# Machine-learning estimates for possibly hypothetical materials

We ran ML-r2SCAN+rVV10 on LaRh(001) (Cmcm) grown on Ba$_2$ZrO$_4$(001) (I4/mmm) (remark: this method failed a lab check) and found that its work of separation is 1.14 J/m2.

We ran ML-r2SCAN+rVV10 on SnNb$_2$O$_6$(100) (C2/c) grown on Cr$_3$C$_2$(001) (Pnma) (remark: this method failed a lab check) and found that its work of separation is 1.73 J/m2.

We ran ML-r2SCAN+rVV10 on TiC(100) (Fm-3m) grown on MnAs(10-10) (P6$_3$/mmc), coincidence cell 2 (remark: this method failed a lab check) and found that its work of separation is 1.14 J/m2.

When SiO$_2$(10-10) (P3$_2$21) grown on MgSiAs$_2$(100) (I-42d) is calculated with ML-r2SCAN+rVV10 (remark: this method failed a lab check), the work of separation is 2.31 J/m2.

We ran ML-r2SCAN+rVV10 on TiAl$_3$(112) (I4/mmm) grown on Ca$_2$PI(10-11) (R-3m) (remark: this method failed a lab check) and found that its work of separation is 0.70 J/m2.

When VS$_4$(010) (C2/c) grown on CoN(100) (Fm-3m) is calculated with ML-r2SCAN+rVV10 (remark: this method failed a lab check), the work of separation is 0.70 J/m2.

When Cu(111) (Fm-3m) grown on Ba$_2$ZnN$_2$(110) (I4/mmm) is calculated with ML-r2SCAN+rVV10 (remark: this method failed a lab check), the work of separation is 1.33 J/m2.

When Li$_2$S(111) (Fm-3m) grown on Ba$_2$NF(0001) (R-3m) is calculated with ML-r2SCAN+rVV10 (remark: this method failed a lab check), the work of separation is 0.53 J/m2.

When Rb$_2$PbCl$_6$(100) (Fm-3m) grown on ZrSe$_3$(001) (P2$_1$/m) is calculated with ML-r2SCAN+rVV10 (remark: this method failed a lab check), the work of separation is 0.17 J/m2.

We ran ML-r2SCAN+rVV10 on HfGe$_2$(001) (Cmcm) grown on ZrB$_2$(10-11) (P6/mmm) (remark: this method failed a lab check) and found that its work of separation is 2.59 J/m2.

We ran ML-r2SCAN+rVV10 on Bi$_2$SiO$_5$(110) (Cmc2$_1$) grown on NdRhO$_3$(011) (Pnma) (remark: this method failed a lab check) and found that its work of separation is 2.24 J/m2.

When P6/mmm NbAu2(11-20) on Fm-3m Mg2Sn(110) is calculated with ML-r2SCAN+rVV10 (remark: this method failed a lab check), the work of separation is 2.28 J/m2.

We ran ML-r2SCAN+rVV10 on P-3m1 CaMg2N2(0001) on P63/mmc AuSn(10-11) (remark: this method failed a lab check) and found that its work of separation is 1.33 J/m2.

When TaVO$_5$(010) (Pnma) grown on ScNbO$_4$(010) (P2/c) is calculated with ML-r2SCAN+rVV10 (remark: this method failed a lab check), the work of separation is 1.12 J/m2.

We ran ML-r2SCAN+rVV10 on CaS(100) (Fm-3m) grown on Mg$_3$NF$_3$(100) (Pm-3m), coincidence cell 2 (remark: this method failed a lab check) and found that its work of separation is 0.77 J/m2.

When Fdd2 Ag2O3(110) on P21/c ZrO2(11-1) is calculated with ML-r2SCAN+rVV10 (remark: this method failed a lab check), the work of separation is 1.73 J/m2.

When BaHI(001) (P4/nmm) grown on P(010) (Cmce) is calculated with ML-r2SCAN+rVV10 (remark: this method failed a lab check), the work of separation is 0.25 J/m2.

When Ag(111) (Fm-3m) grown on SrMg$_2$As$_2$(0001) (P-3m1) is calculated with ML-r2SCAN+rVV10 (remark: this method failed a lab check), the work of separation is 1.13 J/m2.

When Pnma SrTa2O6(100) on P63/mmc NiSb(10-10), fit 2 is calculated with ML-r2SCAN+rVV10 (remark: this method failed a lab check), the work of separation is 0.54 J/m2.

When Ti$_6$Ge$_5$(110) (Ibam) grown on Zr$_5$Te$_6$(11-20) (P-3m1), coincidence cell 2 is calculated with ML-r2SCAN+rVV10 (remark: this method failed a lab check), the work of separation is 2.12 J/m2.

We ran ML-r2SCAN+rVV10 on OsAs$_2$(010) (Pnnm) grown on ZrSe$_2$(0001) (P-3m1) (remark: this method failed a lab check) and found that its work of separation is 0.34 J/m2.

We ran ML-r2SCAN+rVV10 on Fm-3m Na2Te(110) on P63mc AlN(11-20) (remark: this method failed a lab check) and found that its work of separation is 0.61 J/m2.

When NaYS$_2$(10-14) (R-3m) grown on InS(010) (Pnnm), coincidence cell 2 is calculated with ML-r2SCAN+rVV10 (remark: this method failed a lab check), the work of separation is 0.61 J/m2.

When BaZrO$_3$(110) (Pm-3m) grown on AlAs(110) (F-43m) is calculated with ML-r2SCAN+rVV10 (remark: this method failed a lab check), the work of separation is 1.78 J/m2.